Calculated results with some random noise added

approximate HSE06 gives the C_Si-Si_C complex in 4H-SiC an equilibrium binding energy at mid-gap of 2.32 eV.